Values estimated by a neural network

ML-RPBE run on Cd1 Co1 Cu3 La3 Sc7(1 0 0) in Amm2 finished: E_ads of COOH (RPBE) = -2.4 eV